Output of a DFT surrogate.

With ML-r2SCAN meta-GGA, we obtain for Al2 Au1 Rh2 in I4/mmm, tetragonal an α_V/3 at 300 K of 10 10⁻⁶/K.
With ML-r²SCAN+rVV10, we obtain for amorphous Si68Ni21H5N6 at 2.433 g/cm³ (remark: a learned potential made the glass) a formation energy E_f of 0.0 eV/atom.